Estimates, from a fitted model

Columns: ML-estimated atomic volume [Å³]; ML-estimated bulk modulus [GPa]; ML-estimated highest phonon frequency [cm⁻¹]; ML-estimated melting temperature T_m [K]; ML-estimated Debye temperature θ_D [K]
Li2H7N4S6 (P-1) = 13.96 12.4 2568 400 267
Ba0.92Rh4Bi0.3612Sb11.6788 = 24.3 94 220 1308 251
Na2MnO2 = 12.98 66 474 1342 455
K3Na2TePO7 = 15.68 38.1 949 1042 327
lithium neodymium ruthenium oxide LiNd2RuO6 = 11.88 127 718 1805 415
Mn2H8S3Br2O12 = 12.13 30.9 2705 657 307
Cd2CaMgAl2F14 = 12.20 76 656 1153 407
NdMg3Ge3H9O15 = 9.92 74 2431 1069 491
H7AuC6SBr3N = 14.74 9.9 3283 483 167
cerium copper arsenide CeCuAs = 21.0 81 222 1589 291
Lu0.004Tm0.096Sc0.242Al1.658O3 = 9.28 222 871 1969 835
SmFe2PBr2O6 = 16.65 58 1051 1264 302
AgBiTe1.6S0.4 = 28.1 46.6 211 931 152
CdH6N2Br2 = 13.57 20.8 2546 611 226
Pd2PO3F = 13.36 64 1127 1014 283
H3B7O12 = 9.24 31.2 2719 643 558
V4Sb4H12N2O19 = 11.32 33.2 2568 704 312
gadolinium iron germanide GdFe3Ge2 = 15.47 124 317 1585 362
MgCo(GeO3)2 = 10.90 133 842 1665 530
calcium bismuth holmium fluoride Ca1.7Bi0.1549Ho0.0047F1.3 (Fm-3m, No. 225) = 20.5 47.5 306 1424 350
niobium zinc nitride NbZnN = 12.26 185 576 1740 450
La3MoCl3O6 = 16.37 84 800 1610 322
NiH4WO6 = 9.28 64 2567 896 405
Lu2Ag9As7Pd3 = 18.19 90 219 1139 196
CsH4C6Br3N2O3 (P21/m, No. 11) = 15.74 10.4 3237 496 183
Cu3Sb3Se10 = 24.2 33.1 241 737 190
iron rhodium aluminum carbide Fe3RhAl2C = 11.58 184 629 1555 437
KTa2SnO7 (P21/c) = 13.92 113 929 1714 395
Ba2CaAs10H6O31 = 12.60 53 1652 938 369
NaPGdH5O7 = 10.11 59 2660 906 407
RbNa3GeO4 = 15.21 49.8 778 1210 358
Na2FeNiC6N6 = 14.86 37.7 2030 766 356